Surrogate-model predictions for real and hypothetical materials (not simulated directly)

ML-r²SCAN+U shifted to the HSE06 gap run on LiPbMoH6 (P3121, no. 152) finished: predicted E_onset − Eg = 0.338 eV
ML-DFT-r2SCAN run on HfSc4Ga3SiIr3 (Pmmn) finished: minimum principal-axis bare plasma energy ħω_p,min = 1.96 eV
ML-r²SCAN+U run on InGaO(PO4) (P-1, no. 2) finished: vibrational free energy at 100 K = 80.7 meV/atom
ML-DFT-r2SCAN run on BaSn2Te3 (P-3m1), (10-12) surface, from the bulk band edges finished: electron affinity χ = 3.20 eV